# Estimates from a network trained on simulations for real and hypothetical materials

crystal, symmetry, system, functional, "deepest defect transition level, from the nearer of the VBM and CBM [eV]"
hexagonal indium phosphide, No. 186, point defect Co_i, "ML-r2SCAN+rVV10, against HSE06's band edges", 0.394
orthorhombic O2Sb2Sr5, No. 46, point defect As_O, "ML-r2SCAN+rVV10, against HSE06's band edges", 0.63